Estimated by a model fitted to DFT

The (Sc_Al–Cu_i) defect complex in alpha-Al2O3 was studied in ML-estimated HSE, where its binding energy (positive if they attract) (Sc_Al(0) + Cu_i(+3) → Sc_Al–Cu_i(+3)) equals 0.29 eV.

The (C_O–Mn_Ga) defect complex in beta-Ga2O3 (space group C2/m) was studied in surrogate HSE, where its binding energy (positive if they attract) (C_O(+4) + Mn_Ga(+2) → C_O–Mn_Ga(+6)) equals -0.71 eV.

The (Cl_C–K_i) defect complex in 4H-SiC (space group P63mc) was studied in ML-estimated HSE, where its binding energy (positive if they attract) (Cl_C(+3) + K_i(+1) → Cl_C–K_i(+4)) equals -1.27 eV.

The (Cl_N–Ni_B) defect complex in h-BN (space group P63/mmc) was studied in ML-HSE, where its binding energy (positive if they attract) (Fermi level at mid-gap) equals 3.83 eV.

Within ML-estimated HSE, the (Cu_i–Mn_i) defect complex in diamond cubic Si (space group Fd-3m) is found to have a binding energy (positive if they attract) (Cu_i(0) + Mn_i(0) → Cu_i–Mn_i(0)) of 0.87 eV.

The (La_Ga–Cl_i) defect complex in CuAu-type GaInAs2 (ordered arrangement of the alloy atoms) was studied in ML-HSE, where its binding energy (positive if they attract) (La_Ga(0) + Cl_i(-1) → La_Ga–Cl_i(-1)) equals 0.34 eV.

Within surrogate HSE, Mg on Zn's site next to Y on In's site in InGaZnO4 (space group P2/m) (an ordered alloy) is found to have a binding energy (positive if they attract) (Mg_Zn(0) + Y_In(0) → Mg_Zn–Y_In(0)) of 0.02 eV.

The (W_Mo–Mn_i) defect complex in molybdenite (MoS2) (space group P63/mmc) was studied in ML-predicted HSE, where its binding energy (positive if they attract) (Fermi level at the valence band's top) equals 0.02 eV.

The (C_O–Sc_Al) defect complex in rhombohedral AlLaO3 (space group R-3c) was studied in surrogate HSE, where its binding energy (positive if they attract) (between neutral defects) equals 0.2 eV.

The (C_O–Lu_Zn) defect complex in zincite (ZnO) was studied in ML-estimated HSE, where its binding energy (positive if they attract) (Fermi level at the valence band's top) equals -1.46 eV.

Within ML-estimated HSE, the (Ca_Mg–N_O) defect complex in rocksalt MgO is found to have a binding energy (positive if they attract) (Ca_Mg(0) + N_O(0) → Ca_Mg–N_O(0)) of 0.07 eV.

Within estimated HSE, the (Sn_Ge–Cr_i) defect complex in diamond-cubic Ge (space group Fd-3m) is found to have a binding energy (positive if they attract) (between neutral defects) of 0.05 eV.

Within ML-HSE, the (C_Ga–Lu_Ga) defect complex in hexagonal GaN is found to have a binding energy (positive if they attract) (C_Ga(+1) + Lu_Ga(0) → C_Ga–Lu_Ga(+1)) of 0.54 eV.

The (Al_Hf–Sr_Zr) defect complex in monoclinic ZrHfO4 (space group Pc) (ordered arrangement of the alloy atoms) was studied in ML-HSE, where its binding energy (positive if they attract) (between neutral defects) equals 1.39 eV.

Within estimated HSE, the (Hf_Si–Y_Si) defect complex in quartz (SiO2) (space group P3221) is found to have a binding energy (positive if they attract) (between neutral defects) of 0.43 eV.

Within ML-HSE, a pair made of rhenium at the tin position and copper at an interstitial site in rutile tin dioxide is found to have a binding energy (positive if they attract) (Re_Sn(+3) + Cu_i(+1) → Re_Sn–Cu_i(+4)) of -0.91 eV.

The (B_Si–N_i) defect complex in beta-Si3N4 was studied in surrogate HSE, where its binding energy (positive if they attract) (between neutral defects) equals 2.88 eV.

Within surrogate HSE, Cd on Ca's site next to interstitial Ni in CaF2 (space group Fm-3m) is found to have a binding energy (positive if they attract) (Cd_Ca(0) + Ni_i(0) → Cd_Ca–Ni_i(0)) of 0.61 eV.

The (Be_Si–V_O) defect complex in hafnon (HfSiO4) was studied in ML-HSE, where its binding energy (positive if they attract) (Be_Si(0) + v_O(+2) → Be_Si–v_O(+2)) equals 2.12 eV.

The (Cl_O–Sn_La) defect complex in A-La2O3 was studied in ML-HSE, where its binding energy (positive if they attract) (Fermi level at mid-gap) equals 0.67 eV.

Within estimated HSE, the (Ga_N–Li_i) defect complex in 2H-AlN is found to have a binding energy (positive if they attract) (Ga_N(+4) + Li_i(+1) → Ga_N–Li_i(+5)) of -1.26 eV.

Within ML-estimated HSE, the (N_As–Si_As) defect complex in zincblende BAs is found to have a binding energy (positive if they attract) (Fermi level at mid-gap) of 0.12 eV.

The (C_Si–K_Zr) defect complex in zircon-type ZrSiO4 was studied in ML-predicted HSE, where its binding energy (positive if they attract) (C_Si(+1) + K_Zr(0) → C_Si–K_Zr(+1)) equals 1.58 eV.

Within ML-HSE, the (Mg_Si–Na_i) defect complex in orthorhombic Si2N2O (space group Cmc21) is found to have a binding energy (positive if they attract) (between neutral defects) of 5.99 eV.